BeSiAs2 (I-42d), Sb on Si's site
functional: ML-r2SCAN with HSE06 band edges
remark: further charges may be stable
(0/1+) charge transition level above the VBM: 1.39 eV

Ba2CaAl2P4 (C2/m, No. 12), K-on-Ba substitution
functional: ML-HSE06
remark: further charges may be stable
(0/1+) charge transition level above the VBM: 0.01 eV

Ag2ZrTe3 (C2/m, No. 12), F-on-Te substitution
functional: ML-r2SCAN+rVV10 with HSE06 band edges
remark: further charges may be stable
(0/1+) charge transition level above the VBM: 0.71 eV

Ti2Fe4SnSi (P4/mmm, No. 123), Si vacancy
functional: ML-r2SCAN with HSE06 band edges
remark: further charges may be stable
(0/1+) charge transition level above the VBM: 0.61 eV

MgCN2 (R-3m, No. 166), O-on-N substitution
functional: ML-HSE06
remark: further charges may be stable
(0/1+) charge transition level above the VBM: 3.10 eV

SnO2 (Pbcn, No. 60), native O interstitial
functional: ML-DD-RSH-CAM
remark: further charges may be stable
(0/1+) charge transition level above the VBM: 2.35 eV

Gd3ONS2 (C2/m, No. 12), S vacancy
functional: ML-r2SCAN with HSE06 band edges
remark: further charges may be stable
(0/1+) charge transition level above the VBM: 2.44 eV

Hf5Mo8O22 (P6_3/m, No. 176), O vacancy
functional: ML-DD-RSH-CAM
remark: further charges may be stable
(0/1+) charge transition level above the VBM: 1.61 eV

ZnIn2TeSe3 (P1, No. 1), Mn-on-Zn substitution
functional: ML-HSE06
remark: further charges may be stable
(0/1+) charge transition level above the VBM: 0.01 eV

Y3RhO6 (R-3, No. 148), Cl-on-O substitution
functional: ML-HSE06
remark: further charges may be stable
(0/1+) charge transition level above the VBM: 2.06 eV

Al10In3N13 (P2_1/m, No. 11), vanadium-on-Al substitution
functional: ML-DD-RSH-CAM
remark: further charges may be stable
(0/1+) charge transition level above the VBM: 2.07 eV

BaWTeO5F2 (P2_1/c, No. 14), H interstitial
functional: ML-r2SCAN with HSE06 band edges
remark: further charges may be stable
(0/1+) charge transition level above the VBM: 3.31 eV

Mg10CdSn2As4P6 (P2_1/c, No. 14), As vacancy
functional: ML-HSE06
remark: further charges may be stable
(0/1+) charge transition level above the VBM: 1.15 eV

GeO2 (Pbcn, No. 60), Sb-on-Ge substitution
functional: ML-DD-RSH-CAM
remark: further charges may be stable
(0/1+) charge transition level above the VBM: 5.21 eV

KLiGeF6 (P312, No. 149), F vacancy
functional: ML-HSE06
remark: further charges may be stable
(0/1+) charge transition level above the VBM: 5.94 eV

CaAu2O4 (I4_1/a, No. 88), C-on-O substitution
functional: ML-HSE06
remark: further charges may be stable
(0/1+) charge transition level above the VBM: 1.19 eV

CuSi2P3 (Cc, No. 9), native Si interstitial
functional: ML-r2SCAN with HSE06 band edges
remark: further charges may be stable
(0/1+) charge transition level above the VBM: 0.76 eV

AgMg2InSe4 (Cm), Tb on Ag's site
functional: ML-HSE06
remark: further charges may be stable; 4f levels left out
(0/1+) charge transition level above the VBM: 1.11 eV

MgCd3S4 (I-42m, No. 121), native Cd interstitial
functional: ML-HSE06
remark: further charges may be stable
(0/1+) charge transition level above the VBM: 2.50 eV

Ca2ZnP2 (P6_3cm, No. 185), antisite Ca on the Zn sublattice
functional: ML-HSE06
remark: further charges may be stable
(0/1+) charge transition level above the VBM: 0.01 eV

Zn2Ge4As5P3 (C2, No. 5), Ge vacancy
functional: ML-HSE06
remark: further charges may be stable
(0/1+) charge transition level above the VBM: 0.14 eV

Cd2OSe (I-42d, No. 122), In-on-Cd substitution
functional: ML-HSE06
remark: further charges may be stable
(0/1+) charge transition level above the VBM: 0.80 eV

CdInBr3 (Pnma, No. 62), antisite In on the Cd sublattice
functional: ML-HSE06
remark: further charges may be stable
(0/1+) charge transition level above the VBM: 1.05 eV

NaZnGaTe3 (Cm), Zn on Na's site
functional: ML-HSE06
remark: further charges may be stable
(0/1+) charge transition level above the VBM: 1.37 eV